About these data: all values are estimated by a machine-learned model of the named method and are neither calculated nor measured. Some random noise has been added.

The surrogate r2SCAN functional places the solute segregation energy (energy with the dopant at its preferred interface site less that with it in the semiconductor) for an extra Pt atom between lattice sites at an interface site in the Mo/Si(110) stack (remark: an idealized interface) at about -2.6 eV.
In the surrogate r2SCAN description of B at an interstitial site placed at the Hf5Ge3-on-Ge(111) interface (remark: an idealized interface), the segregation energy (negative when the best interface site is more stable than a site inside the semiconductor) is -5.6 eV.
This section concerns the Zn-on-Si substitution at the buried interface of Ni (fcc)-covered SiGe(110) (remark: an idealized interface), whose best-site segregation energy in surrogate r2SCAN is about -0.7 eV.
The surrogate r2SCAN interfacial segregation energy (energy at the preferred interface site, taking the semiconductor interior as zero) for the Al_i defect placed at the NbCo2Ga-on-Si(001) interface (remark: an idealized interface) is -1.7 eV.
According to surrogate r2SCAN, the bulk-to-interface segregation energy for S on a host lattice site placed at the Ti-on-Si(110) interface (remark: an idealized interface) equals -3.14 eV.
Surrogate r2SCAN predicts the segregation energy per atom (most stable interface position minus a position inside the semiconductor) for an interstitial Na atom where ScSb meets Si(001) (remark: an idealized interface) to be -1.59 eV.
For interstitial Ag at an interface site in the Pb (fcc)/SiGe(001) stack (remark: an idealized interface), the segregation energy (best interface site versus semiconductor bulk, negative values favour pile-up) at the surrogate r2SCAN level of theory is about -2.3 eV.
For Zn on the Si sublattice placed at the C49-TiSi2 (C49)-on-SiGe(001) interface (remark: an idealized interface), the bulk-to-interface transfer energy (dopant energy at the best interface site minus that in the semiconductor) at the surrogate r2SCAN level of theory is -1.08 eV.
Modelling a single W interstitial placed at the NiGe-on-Ge(111) interface (remark: an idealized interface) with surrogate r2SCAN, one finds that the interfacial segregation energy (energy at the preferred interface site, taking the semiconductor interior as zero) is -2.40 eV.
In the surrogate r2SCAN description of In occupying one Si site placed at the ScSn2-on-Si(110) interface (remark: an idealized interface), the bulk-to-interface transfer energy (dopant energy at the best interface site minus that in the semiconductor) is -1.59 eV.
Question: For Bi substituting for Si where ZrSi2 (C49) meets SiGe(001) (remark: an idealized interface), what is the segregation energy (negative when the best interface site is more stable than a site inside the semiconductor) in surrogate r2SCAN? Answer: -1.1 eV.
Surrogate r2SCAN segregation energy per atom (most stable interface position minus a position inside the semiconductor) for Mg at a site normally held by Si at the interface of K on SiGe(110) (remark: an idealized interface): -1.8 eV.
